At the ML-r2SCAN+rVV10 with HSE06 band edges level, a tellurium self-interstitial (Te_i) in Ca5ZnTe6 [C2/m] (remark: further charges may be stable) shows a (1+/0) defect level above the top of the valence band of 0.4 eV.